Learned estimates of DFT results.

Calculations on ScAg3Al2 (P63/mmc) with ML-DFT-r2SCAN yield a small-sphere absorption in water over the 400–700 nm range of 18 μm²/μm³. Calculations on Ba$_8$Sr$_3$La$_3$ZnCu (R$\bar{3}$) with ML-DFT-r2SCAN yield a small-sphere absorption in water over the 400–700 nm range of 41 μm²/μm³.